Machine-learning estimates, not calculations

Crystal	Space group	Case	Functional	Association energy for Hf_{O}⁺ + V_{Hf}⁴⁻ → (Hf_{O}–V_{Hf})³⁻ (energy released on pairing) [eV]
monoclinic HfO2	P21/c	Hf on O's site next to a vacancy of Hf	estimated DFT-HSE06	3.75